* V3BiB (Pm-3m), V and Bi on each other's sites, charge: 0: ML-r²SCAN energy cost of swapping two nearby atoms 3.81 eV